{"formula": "Ni2Pt4Cu3", "sg": "C2/m", "xc": "ML-r²SCAN", "bulk elastic modulus [GPa]": 216}
{"formula": "rhombohedral Ca₂Ga₆AgSnIr", "sg": "R32, no. 155", "xc": "ML-r²SCAN", "bulk elastic modulus [GPa]": 72}
{"formula": "orthorhombic EuPt₄", "sg": "Imma, no. 74", "xc": "ML-r²SCAN", "bulk elastic modulus [GPa]": 175}
{"formula": "hexagonal Ge₂Nb₉Pd₆", "sg": "P-62m, no. 189", "xc": "ML-GGA-PBEsol", "bulk elastic modulus [GPa]": 195}
{"formula": "hexagonal Sc₄AuSiC₂", "sg": "P-6m2, no. 187", "xc": "ML-GGA-PBEsol", "bulk elastic modulus [GPa]": 114}
{"formula": "NdNi4B", "sg": "Imma", "xc": "ML-r²SCAN", "bulk elastic modulus [GPa]": 162}
{"formula": "rhombohedral TlSbSe₂", "sg": "R-3m, no. 166", "xc": "ML-r²SCAN", "bulk elastic modulus [GPa]": 41.6}
{"formula": "orthorhombic Ba₃Cu₄Bi₄", "sg": "Immm, no. 71", "xc": "ML-r²SCAN", "bulk elastic modulus [GPa]": 46.1}
{"formula": "tetragonal CrRu₅Si₄", "sg": "P4/mmm, no. 123", "xc": "ML-r²SCAN", "bulk elastic modulus [GPa]": 265}
{"formula": "orthorhombic Ag₂ZnSiTe₄", "sg": "Pmn2₁, no. 31", "xc": "ML-r²SCAN", "bulk elastic modulus [GPa]": 46.1}
{"formula": "monoclinic La₂MnIn₇Bi₃Se₈", "sg": "Cm, no. 8", "xc": "ML-r2SCAN+rVV10", "bulk elastic modulus [GPa]": 37.7}
{"formula": "Al3VO7", "sg": "R3m", "xc": "ML-r²SCAN", "bulk elastic modulus [GPa]": 171}
{"formula": "monoclinic Ra₂Cu₂PuSe₅", "sg": "C2/m, no. 12", "xc": "ML-r2SCAN+rVV10", "bulk elastic modulus [GPa]": 49.7}
{"formula": "triclinic BaZn₁₅Ti₈O₄₀", "sg": "P1, no. 1", "xc": "ML-r²SCAN", "bulk elastic modulus [GPa]": 107}
{"formula": "hexagonal Pm₃Nb₂N₆", "sg": "P6₃, no. 173", "xc": "ML-r²SCAN", "bulk elastic modulus [GPa]": 140}
{"formula": "Au5Ge2Sb2", "sg": "C2/m", "xc": "ML-r²SCAN", "bulk elastic modulus [GPa]": 75}
{"formula": "Ti9Mo4S3N8", "sg": "P-3m1", "xc": "ML-r²SCAN", "bulk elastic modulus [GPa]": 211}
{"formula": "monoclinic NaLiIrCl₆", "sg": "P2₁/m, no. 11", "xc": "ML-r2SCAN+D4", "bulk elastic modulus [GPa]": 21.0}
{"formula": "orthorhombic Sr₂Li₂Mg₁₃Sb₉As₂", "sg": "Pnma, no. 62", "xc": "ML-r2SCAN+rVV10", "bulk elastic modulus [GPa]": 44.5}
{"formula": "Sr3La3Si8Ir4Pt4", "sg": "C2", "xc": "ML-r²SCAN", "bulk elastic modulus [GPa]": 109}
{"formula": "YZn4In2Cu4Rh7", "sg": "P4/mmm", "xc": "ML-r²SCAN", "bulk elastic modulus [GPa]": 163}
{"formula": "Mn6Ba2CN", "sg": "P4/mmm", "xc": "ML-r²SCAN", "bulk elastic modulus [GPa]": 64}
{"formula": "tetragonal KBaHf₅Sb₂Pt₄", "sg": "P4, no. 75", "xc": "ML-r²SCAN", "bulk elastic modulus [GPa]": 63}
{"formula": "monoclinic MgAl₂Si₁₀O₂₄", "sg": "Cm, no. 8", "xc": "ML-r²SCAN", "bulk elastic modulus [GPa]": 34.8}
{"formula": "hexagonal MgAg₄Ge₃O₉", "sg": "P6₃/m, no. 176", "xc": "ML-r²SCAN", "bulk elastic modulus [GPa]": 95}
{"formula": "hexagonal ZrPdIn", "sg": "P6₃mc, no. 186", "xc": "ML-r²SCAN", "bulk elastic modulus [GPa]": 125}
{"formula": "monoclinic Ca₈Ti₅Cu₄Ag₂", "sg": "Cm, no. 8", "xc": "ML-r²SCAN", "bulk elastic modulus [GPa]": 40.4}
{"formula": "trigonal Ba₂SrCa₃Ni₄P₆Pd₂", "sg": "P3m1, no. 156", "xc": "ML-r²SCAN", "bulk elastic modulus [GPa]": 79}
{"formula": "hexagonal Ba₄Sr₆Ga₂Bi₂N₃", "sg": "P-6m2, no. 187", "xc": "ML-r2SCAN+rVV10", "bulk elastic modulus [GPa]": 37.0}
{"formula": "Y3RuSb6", "sg": "Pbcm", "xc": "ML-r2SCAN+rVV10", "bulk elastic modulus [GPa]": 77}
{"formula": "tetragonal Si₄Au₄Se₅S₅", "sg": "I4/m, no. 87", "xc": "ML-r²SCAN", "bulk elastic modulus [GPa]": 13.1}
{"formula": "orthorhombic Mg₂GeN₂", "sg": "Cmc2₁, no. 36", "xc": "ML-r²SCAN", "bulk elastic modulus [GPa]": 105}